ML-r2SCAN with HSE06 band edges gives Te vacancy in BiCuOTe (space group P4/nmm) (in the growth that favours it most) (remark: further charges may be stable) a formation energy (E$_F$ = E$_g$/2) of 1.42 eV.
ML-r2SCAN with HSE06 band edges predicts that P vacancy in Sr3Y2P4 (space group C2/c) (in the growth that favours it most) (remark: further charges may be stable) has a formation energy (E$_F$ = E$_g$/2) of 0.45 eV.
ML-r2SCAN with HSE06 band edges predicts that the Li$_{\mathrm{Cd}}$ defect in Cu$_2$CdSiSeS$_3$ (space group Cm) (Δμ at the growth limit of lowest defect ΔH$_f$) (remark: further charges may be stable) has a formation energy (E$_F$ = E$_g$/2) of -0.11 eV.
ML-r2SCAN with HSE06 band edges gives N vacancy in CaNH (space group Pnma) (in the growth that favours it most) (remark: further charges may be stable) a formation energy (E$_F$ = E$_g$/2) of 0.41 eV.